Estimated by a model fitted to DFT

When diffusion of the Ta_Zn-Vac_Zn complex in Se1 Zn1 (charge state +1) is calculated with estimated r2SCAN, the migration barrier is 1.7 eV. When interstitial Ga (Ga_i) diffusion in bixbyite In2O3 (Ia-3) (charge state +3) is calculated with surrogate r2SCAN, the migration barrier is 1.01 eV. We ran ML-predicted HSE06 on interstitial B (B_i) diffusion in zircon-type HfSiO4 (I4_1/amd) (charge state +1) and found that its migration barrier is 1.37 eV. We ran ML-predicted HSE06 on interstitial Hf (Hf_i) diffusion in garnet Y3Al5O12 (Ia-3d) (charge state +2) and found that its migration barrier is 1.51 eV. When diffusion of the Zr_Si-Vac_Si complex in fluorite-type CoSi2 (Fm-3m) is calculated with estimated r2SCAN, the migration barrier is 2.09 eV. We ran ML-predicted r2SCAN on Pt migration by the interstitial mechanism in BN (F-43m) (zinc-blende, charge +1) and found that its migration barrier is 1.31 eV. When Co migration by the vacancy mechanism in Ge (Fd-3m) (diamond-cubic, on Ge's site, paired with a vacancy of Ge, charge -1) is calculated with surrogate r2SCAN, the migration barrier is 1.04 eV. When Br migration by the vacancy mechanism in NiSi (Pnma) (orthorhombic, on Si's site, paired with a vacancy of Si) is calculated with estimated r2SCAN, the migration barrier is 1.56 eV. We ran estimated r2SCAN on interstitial Pd (Pd_i) diffusion in polar orthorhombic HfO2 (Pca2_1) (charge state 0) and found that its migration barrier is 1.12 eV. When interstitial Si (Si_i) diffusion in rutile SnO2 (P4_2/mnm) (charge state +2) is calculated with surrogate r2SCAN, the migration barrier is 1.04 eV. When diffusion of the C_N-Vac_N complex in orthorhombic Si2N2O (Cmc2_1) (charge state +2) is calculated with ML-predicted r2SCAN, the migration barrier is 3.99 eV. When Mo migration by the interstitial mechanism in Cu2O (Pn-3m) (cuprite, charge +2) is calculated with ML-estimated r2SCAN, the migration barrier is 0.83 eV.